At the ML-r²SCAN level, MoB on AlGaN2(000-1) shows an interfacial energy per unit area (γ_int) of 2.10 J m-2. According to ML-r²SCAN, Ti2N on AlAs(001) has an interfacial energy per unit area (γ_int) of 1.13 J m-2. According to ML-r²SCAN, a VRh3/AlN(0001) Schottky junction has an interfacial energy per unit area (γ_int) of 2.24 J m-2. According to ML-r²SCAN, Hf3Si2 on 4H-SiC(0001) has an interfacial energy per unit area (γ_int) of 1.83 J m-2. According to ML-r²SCAN, an YS/AlN(0001) Schottky junction has an interfacial energy per unit area (γ_int) of 1.26 J m-2. At the ML-r²SCAN level, a MoB/AlN(000-1) Schottky junction shows an interfacial energy per unit area (γ_int) of 2.97 J m-2. At the ML-r²SCAN level, TaSi2 on GaN(000-1) shows an interfacial energy per unit area (γ_int) of 1.77 J m-2. According to ML-r²SCAN, a ScAl3/c-BN(110) Schottky junction has an interfacial energy per unit area (γ_int) of 2.97 J m-2. According to ML-r²SCAN, a PtGe2/InAlP2(001) Schottky junction has an interfacial energy per unit area (γ_int) of 0.66 J m-2. At the ML-r²SCAN level, an YIr2/ZnSe(001) Schottky junction shows an interfacial energy per unit area (γ_int) of 0.01 J m-2. At the ML-r²SCAN level, a TaNi2/In2AsP(001) Schottky junction shows an interfacial energy per unit area (γ_int) of 0.69 J m-2. At the ML-r²SCAN level, a CaSi/3C-SiC(001) Schottky junction shows an interfacial energy per unit area (γ_int) of 1.77 J m-2. At the ML-r²SCAN level, a Ti2Ga/H-terminated diamond(111) Schottky junction shows an interfacial energy per unit area (γ_int) of 0.82 J m-2. According to ML-r²SCAN, an YRh/3C-SiC(110) Schottky junction has an interfacial energy per unit area (γ_int) of 1.47 J m-2. According to ML-r²SCAN, a Ti3Pt/BeTe(110) Schottky junction has an interfacial energy per unit area (γ_int) of 0.56 J m-2. According to ML-r²SCAN, a HfGe/GaN(0001) Schottky junction has an interfacial energy per unit area (γ_int) of 0.42 J m-2. At the ML-r²SCAN level, an IrSn2/diamond(110) Schottky junction shows an interfacial energy per unit area (γ_int) of 4.47 J m-2. According to ML-r²SCAN, a TiB/GaN(000-1) Schottky junction has an interfacial energy per unit area (γ_int) of -0.08 J m-2. At the ML-r²SCAN level, a RhSb/InGaP2(110) Schottky junction shows an interfacial energy per unit area (γ_int) of 0.61 J m-2. At the ML-r²SCAN level, a Gd3Si5/AlAs(110) Schottky junction shows an interfacial energy per unit area (γ_int) of 0.10 J m-2. At the ML-r²SCAN level, an YPt2/CdTe(001) Schottky junction shows an interfacial energy per unit area (γ_int) of 0.32 J m-2. At the ML-r²SCAN level, an Au5Sn/BeTe(110) Schottky junction shows an interfacial energy per unit area (γ_int) of 0.49 J m-2. At the ML-r²SCAN level, a NbN/6H-SiC(0001) Schottky junction shows an interfacial energy per unit area (γ_int) of -0.13 J m-2. According to ML-r²SCAN, an IrSi/AlN(0001) Schottky junction has an interfacial energy per unit area (γ_int) of 2.04 J m-2. According to ML-r²SCAN, a ScIr/AlGaSb2(001) Schottky junction has an interfacial energy per unit area (γ_int) of 0.53 J m-2. At the ML-r²SCAN level, an AuAl2/InAs(110) Schottky junction shows an interfacial energy per unit area (γ_int) of 0.72 J m-2. According to ML-r²SCAN, a Hf5Sn3/diamond(001) Schottky junction has an interfacial energy per unit area (γ_int) of 3.24 J m-2. At the ML-r²SCAN level, an YPt3/AlN(0001) Schottky junction shows an interfacial energy per unit area (γ_int) of 1.60 J m-2. According to ML-r²SCAN, ZrNi3 on Si(001), with segregated Hf has an interfacial energy per unit area (γ_int) of 0.10 J m-2. At the ML-r²SCAN level, a Mn5Si3/BeTe(110) Schottky junction shows an interfacial energy per unit area (γ_int) of 2.66 J m-2. At the ML-r²SCAN level, a Rh2Sb/diamond(111) Schottky junction shows an interfacial energy per unit area (γ_int) of 3.72 J m-2. At the ML-r²SCAN level, a Zr5Ge3/ZnS(001) Schottky junction shows an interfacial energy per unit area (γ_int) of -0.12 J m-2.